Formula	Space group	Case	Theory	Remark	Result
AlTa<sub>6</sub> (0001) surface	R-3, no. 148	-	ML-DFT-PBEsol	-	WF 4.2 eV
bilayer TaFe<sub>2</sub>Te<sub>3</sub>	-	-	ML-r2SCAN+rVV10	this method failed a lab check	work of adhesion (W<sub>ad</sub>) 0.34 J/m2
PrFe2GeB	Cmcm	(023) surface	ML-DFT-r2SCAN	-	r²SCAN adsorption energy of CO -2.3 eV
PdSi<sub>64</sub>	R-3m, no. 166	-	ML-DFT-HSE06	-	predicted energy band gap 0.8 eV
Zn4TeS3	P-43m	-	ML-r2SCAN and r2SCAN+rVV10	-	static dielectric constant 9
Ag<sub>2</sub>Cs<sub>2</sub>SiF<sub>12</sub>	C2/m, no. 12	calculated at 300 K	ML-DFT-r2SCAN	-	monoisotopic lattice thermal conductivity 0.7 W m-1 K-1
BaSe<sub>3</sub> (001)/ZnIn<sub>2</sub>Te<sub>4</sub> (001), coincidence cell 2	-	-	ML-r2SCAN+rVV10 with HSE06 band edges	-	VBO (BaSe<sub>3</sub> relative to ZnIn<sub>2</sub>Te<sub>4</sub>) -0.9 eV
Au<sub>4</sub>Ho<sub>24</sub>C<sub>3</sub>N<sub>9</sub>	Pm, no. 6	-	ML-DFT-r2SCAN	-	Drude plasma energy ħΩ_p 1.7 eV
LaGa<sub>2</sub> (0001) on top of YF<sub>3</sub> (101)	-	-	ML-r2SCAN+rVV10 with HSE06 band edges	this method failed a lab check	Schottky barrier to the conduction band 2.3 eV
ordered CdTe<sub>0.2</sub>Se<sub>0.8</sub> (112) surface	I-4, no. 82	-	ML-DFT-r2SCAN	-	ionization potential 5.8 eV
Pd<sub>12</sub>MgY<sub>3</sub>	P4/mmm, no. 123	-	ML-DFT-r2SCAN	-	ΔH<sub>f</sub> -0.8 eV/atom
Sn<sub>2</sub>Hf<sub>3</sub>S<sub>8</sub> (110) surface	C2/m, no. 12	from the bulk band edges	ML-r2SCAN+rVV10	-	ionization potential 5.4 eV
CaZrO<sub>3</sub>/Ba<sub>0.5</sub>Pb<sub>0.5</sub>Sn<sub>0.25</sub>Ti<sub>0.75</sub>O<sub>3</sub> heterojunction, coherently strained to (001)-oriented SrTiO<sub>3</sub>	-	-	an ML model of a dielectric-dependent hybrid + spin-orbit coupling	this method failed a lab check	CBO (Ba<sub>0.5</sub>Pb<sub>0.5</sub>Sn<sub>0.25</sub>Ti<sub>0.75</sub>O<sub>3</sub> relative to CaZrO<sub>3</sub>) -2.3 eV
BeGe2Si3Co6	Fdd2	(120) surface	an ML model of the study of adsorption in HSE06 (starting from r2SCAN's structures)	-	hybrid-DFT (HSE06) adsorption energy for *H -0.6 eV
Al<sub>2</sub>S<sub>3</sub> (dialuminum trisulfide)	Cc, no. 9	(111) face	ML-DFT-r2SCAN	-	γ<sub>surf</sub> 0.5 J/m2
In<sub>2</sub>O<sub>3</sub> (11−20) (corundum structure)/Ce (111) interface	-	-	ML-r2SCAN+rVV10 with HSE06 band edges	-	Schottky barrier to the conduction band -0.7 eV